ML-r2SCAN+rVV10 shifted to the HSE06 gap gives C₂H₂BrN₃ (Pca2₁) an ideal solar conversion efficiency of a 0.5 micron thick PV cell without phonon-assisted absorption of 0.0 %.
ML-r2SCAN shifted to the HSE06 gap gives CuBeAuF₆ (copper beryllium gold fluoride) (C2/c) an ideal solar conversion efficiency of a 0.5 micron thick PV cell without phonon-assisted absorption of 5.7 %.
ML-r2SCAN+U shifted to the HSE06 gap gives Fr2TiO2F (C2/m) an ideal solar conversion efficiency of a 0.5 micron thick PV cell without phonon-assisted absorption of 9.1 %.
ML-r2SCAN+rVV10 shifted to the HSE06 gap predicts that C₂₈H₂₈N₂TaO₂S₄ (P-1) has an ideal solar conversion efficiency of a 0.5 micron thick PV cell without phonon-assisted absorption of 16.1 %.
ML-r2SCAN+rVV10 shifted to the HSE06 gap gives C13H9N3O5 (P21) an ideal solar conversion efficiency of a 0.5 micron thick PV cell without phonon-assisted absorption of 4.1 %.
ML-r2SCAN shifted to the HSE06 gap gives CaY₂Cl₈ (calcium yttrium chloride) (Cm) an ideal solar conversion efficiency of a 0.5 micron thick PV cell without phonon-assisted absorption of 0.0 %.
ML-r2SCAN shifted to the HSE06 gap gives BaPb₃Br₄F₄ (C2/m) an ideal solar conversion efficiency of a 0.5 micron thick PV cell without phonon-assisted absorption of 0.0 %.
ML-r2SCAN+rVV10 shifted to the HSE06 gap gives Mg₄I₆BrCl (C2/m) an ideal solar conversion efficiency of a 0.5 micron thick PV cell without phonon-assisted absorption of 0.0 %.
ML-r2SCAN shifted to the HSE06 gap gives Sr2AcBiO6 (P21/c) an ideal solar conversion efficiency of a 0.5 micron thick PV cell without phonon-assisted absorption of 0.3 %.
ML-r2SCAN+rVV10 shifted to the HSE06 gap gives Ca2Sr3As4 (P21/c) an ideal solar conversion efficiency of a 0.5 micron thick PV cell without phonon-assisted absorption of 22.5 %.
ML-r2SCAN shifted to the HSE06 gap gives SrLuSi4N7 (P63mc) an ideal solar conversion efficiency of a 0.5 micron thick PV cell without phonon-assisted absorption of 0.0 %.
ML-r2SCAN shifted to the HSE06 gap gives RbCu2PSe4 (I-42m) an ideal solar conversion efficiency of a 0.5 micron thick PV cell without phonon-assisted absorption of 13.3 %.
ML-r2SCAN shifted to the HSE06 gap predicts that KAg2PO4 (I-42m) has an ideal solar conversion efficiency of a 0.5 micron thick PV cell without phonon-assisted absorption of 0.4 %.
ML-r2SCAN+rVV10 shifted to the HSE06 gap predicts that NaGaP₂S₆ (P-43n) has an ideal solar conversion efficiency of a 0.5 micron thick PV cell without phonon-assisted absorption of 1.2 %.
ML-r2SCAN shifted to the HSE06 gap predicts that CaCuSbSeS₂ (Cmcm) has an ideal solar conversion efficiency of a 0.5 micron thick PV cell without phonon-assisted absorption of 17.7 %.
ML-r2SCAN+rVV10 shifted to the HSE06 gap gives Sc₆NiBr₁₀ (scandium nickel bromide) (P-1) an ideal solar conversion efficiency of a 0.5 micron thick PV cell without phonon-assisted absorption of 24.3 %.
ML-r2SCAN shifted to the HSE06 gap gives SrMg₂MoN₄ (strontium magnesium molybdenum nitride) (Pmn2₁) an ideal solar conversion efficiency of a 0.5 micron thick PV cell without phonon-assisted absorption of 0.3 %.
ML-r2SCAN+rVV10 shifted to the HSE06 gap gives KLiZrTe₃ (potassium lithium zirconium telluride) (P2₁/m) an ideal solar conversion efficiency of a 0.5 micron thick PV cell without phonon-assisted absorption of 23.8 %.
ML-r2SCAN+U+rVV10 shifted to the HSE06 gap predicts that Tl2VCl5 (P4/mmm) has an ideal solar conversion efficiency of a 0.5 micron thick PV cell without phonon-assisted absorption of 2.2 %.
ML-r2SCAN+U shifted to the HSE06 gap predicts that Mg3V4(PtTe4)6 (P-1) has an ideal solar conversion efficiency of a 0.5 micron thick PV cell without phonon-assisted absorption of 16.0 %.
ML-r2SCAN+rVV10 shifted to the HSE06 gap gives CaH₁₀C₄Br₂O₁₀ (C2/c) an ideal solar conversion efficiency of a 0.5 micron thick PV cell without phonon-assisted absorption of 0.0 %.
ML-r2SCAN+rVV10 shifted to the HSE06 gap predicts that C11H17Cl3O4 (P21) has an ideal solar conversion efficiency of a 0.5 micron thick PV cell without phonon-assisted absorption of 0.0 %.
ML-r2SCAN+U shifted to the HSE06 gap gives Li₂MnTiO₄ (lithium manganese titanium oxide) (Pnma) an ideal solar conversion efficiency of a 0.5 micron thick PV cell without phonon-assisted absorption of 1.9 %.
ML-r2SCAN shifted to the HSE06 gap+SOC predicts that Y₂Se₂S (Pnma) has an ideal solar conversion efficiency of a 0.5 micron thick PV cell without phonon-assisted absorption of 12.1 %.
ML-r2SCAN shifted to the HSE06 gap gives Sr₆Al₂InSb₃O₁₈ (Fm-3m) an ideal solar conversion efficiency of a 0.5 micron thick PV cell without phonon-assisted absorption of 0.0 %.
ML-r2SCAN+U shifted to the HSE06 gap predicts that Ga₈Se₉ (gallium selenide) (P-1) has an ideal solar conversion efficiency of a 0.5 micron thick PV cell without phonon-assisted absorption of 17.7 %.
ML-r2SCAN shifted to the HSE06 gap gives K2LiPaO4 (P2/m) an ideal solar conversion efficiency of a 0.5 micron thick PV cell without phonon-assisted absorption of 0.0 %.
ML-r2SCAN shifted to the HSE06 gap predicts that SmOCl (Immm) has an ideal solar conversion efficiency of a 0.5 micron thick PV cell without phonon-assisted absorption of 0.0 %.
ML-r2SCAN shifted to the HSE06 gap predicts that RbTb2CuS4 (Cmcm) has an ideal solar conversion efficiency of a 0.5 micron thick PV cell without phonon-assisted absorption of 10.3 %.
ML-r2SCAN+rVV10 shifted to the HSE06 gap gives C₂₀H₈F₁₂N₂O₈Fe₂ (P-1) an ideal solar conversion efficiency of a 0.5 micron thick PV cell without phonon-assisted absorption of 0.6 %.
ML-r2SCAN+rVV10 shifted to the HSE06 gap gives CsRbLiH₃ (cesium rubidium lithium hydride) (Cmcm) an ideal solar conversion efficiency of a 0.5 micron thick PV cell without phonon-assisted absorption of 0.0 %.
ML-r2SCAN+rVV10 shifted to the HSE06 gap gives C₈H₁₀S₄ (P-1) an ideal solar conversion efficiency of a 0.5 micron thick PV cell without phonon-assisted absorption of 6.2 %.